Calculated results with some random noise added

compound, space group, case, functional, remark, result
monoclinic Ga2O3, -, Mg_Ga-V_Ga associate, approximate HSE, Mg_Ga–v_Ga(+2) can rearrange into a lower defect; the host may rearrange around Mg_Ga–v_Ga(+2); Mg_Ga–v_Ga(+1) can rearrange into a lower defect; the host may rearrange around Mg_Ga–v_Ga(+1); Mg_Ga–v_Ga can rearrange into a lower defect, transition level ε(2+/+) measured down from the CBM 3.73 eV
alpha-Al2O3, R-3c, F on O's site next to a vacancy of Al, approximate HSE, -, transition level ε(-/2-) measured down from the CBM 6.11 eV